Machine-learning estimates, not calculations

At the surrogate HSE06 hybrid DFT level, P at the Si position next to the K interstitial in 3C-SiC (F-43m) shows a binding energy (positive if they attract) (P_Si(+1) + K_i(+1) → P_Si–K_i(+2)) of -0.51 eV.